Machine-learning estimates for known or invented materials (not calculations)

According to ML-r2SCAN, Ba5SrCo6Cu6Au7 (No. 47) has a Poisson ratio of 0.329.

At the ML-r²SCAN+rVV10 level, CaAuP2 (I4/mmm) shows a plasmonic quality −ε1/ε2 at 633 nm of 0.37.

According to ML-r2SCAN, Pd2Cu2Ag (No. 3) has a resistivity times mean free path along best axis of 11.0 ×10⁻¹⁶ Ω m².

At the ML-r2SCAN level, Zr9Mo7Pt (No. 1) shows a daylight through a 10 nm film of 18.1 %.